| crystal | symmetry | case | theory | remark | result |
|---|---|---|---|---|---|
| MgCu₂Ag₃ | P6/mmm, hexagonal | - | ML-DFT-r2SCAN | - | plasmonic figure of merit −ε′/ε″ at 633 nm 2.80 |
| SrLaPd₂P₂ | P-3m1, trigonal | - | ML-DFT-r2SCAN | - | C33 129 GPa |
| Sc₄Au₅Sb₈ | P4mm, tetragonal | - | ML-DFT-r2SCAN | - | smallest principal plasma frequency 2.41 eV |
| NbTiMo | Imma | - | ML-DFT-r2SCAN | - | mean imaginary dielectric constant ε₂ due to interband transitions at wavelengths of 800 to 2500 nm 50.2 |
| Ta₂NbCu₃Pd₁₈ | P4/mmm, tetragonal | - | ML-DFT-r2SCAN | - | mean imaginary dielectric constant ε₂ due to interband transitions at wavelengths of 800 to 2500 nm 41.7 |
| Ta₃TiNb₁₀Ru₁₀ | P6mm, hexagonal | - | ML-DFT-r2SCAN | - | reflectivity (450 nm) 60.1 % |
| Mg₃ZnCd₁₂S₁₆ | Pmma, orthorhombic | - | ML-r2SCAN+rVV10 and r2SCAN | - | C44 19.5 GPa |
| Li₂SrCr₂Se₅ | P2/c, monoclinic | - | ML-rev-vdW-DF2 | - | density ρ 4.81 g/cm³ |
| La₄Sb₂O₉ | P6₃/mmc, hexagonal | - | ML-DFT-r2SCAN | - | hole eff. mass (ab plane) 4.1 m_e |
| a-SiO₂-La₂O₃-Y₂O₃ (molar ratio 84.4:13.9:1.7) | - | - | ML-r2SCAN+rVV10 | a learned potential made the glass | average cation coordination number 4.75 |
| a-Te₆₉Ba₁₉Sn₁₂ | - | - | ML-r2SCAN+rVV10 | a learned potential made the glass | CN_avg 3.6 |
| Nb₆AgTe | Cmcm, orthorhombic | - | ML-DFT-r2SCAN | - | product of bulk resistivity and mean free path (ρ_0λ) along the optimal axis 12.0 ×10⁻¹⁶ Ω m² |
| Na3LiTi2O6 | C2/m | - | ML-DFT-HSE06 | - | α_el 14.0 Å³ per formula unit |
| CsCdPaS4 | Imma | - | ML-r2SCAN shifted to the HSE06 gap | - | Abbe value 10.1 |
| CsP5 | Pmc21 | - | ML-DFT-r2SCAN | - | C11 46 GPa |
| ZnIn3As2Se2 | P-4m2 | at 300 K | ML-DFT-r2SCAN | - | κ_L 4.4 W/m-K |
| Cs₂Sr(WO₃)₂ | R-3m, rhombohedral | - | ML-DFT-r2SCAN | - | in-plane electron effective mass m*_ab 2.36 m_e |
| NdPdP | P2/m, monoclinic | - | ML-DFT-r2SCAN | - | minimum reflectance of the dip 36.3 % |
| yttrium niobate | P2₁/c, monoclinic | - | ML-DFT-HSE06 | - | predicted band-gap energy (incl. SOC) 4.31 eV |
| Rh₃Ga₁₆ | Ccce, orthorhombic | - | ML-DFT-r2SCAN | - | F_vib(50 K) 25.2 meV atom⁻¹ |
| MgNiAl₄O₈ | C2/m, monoclinic | 300 K | ML-r2SCAN+U | - | κ_L along c 26.8 W/m-K |
| PtSi(111) (MnP type) covered by Ta(110) | - | - | ML-r2SCAN+rVV10 | this method failed a lab check | equilibrium wetting angle θ_eq 65 deg |
| WSi₂(101) (molybdenum disilicide type) covered by Pt(001) | - | - | ML-r2SCAN+rVV10 | this method failed a lab check | equilibrium wetting angle θ_eq 18 deg |
| Ba₃Al₃GaGe₂O₁₃ | Fm-3m, cubic | - | ML-DFT-r2SCAN | - | electron polaron effective mass 0.49 m_e |